Machine-learning estimates, not calculations

At the estimated r2SCAN+rVV10 level, hexagonal NbSe$_{2}$(0001)/cubic HoTl(111) shows an ideal work of separation (W$_{sep}$) of 1.9 J/m2.
According to estimated r2SCAN+rVV10, F-43m TiNiSn(100) on Fd-3m MgRh2O4(100) has an ideal work of separation (W$_{sep}$) of 4.33 J/m2.